Surrogate-model predictions

surrogate r2SCAN predicts that Si-vacancy-assisted migration of Si-site Y in 4H-SiC (charge state +3) has a migration barrier of 5.03 eV. estimated HSE06 gives Pt migration by the interstitial mechanism in Al2O3 in C2/m (θ-phase, charge +1) a migration barrier of 0.65 eV.